Machine-learning estimates for real and hypothetical materials:

Crystal; Symmetry; Method; Hole mass (along c) [m_e]
monoclinic Ga2BaTe2O2; #4; ML-r2SCAN+rVV10; 1.52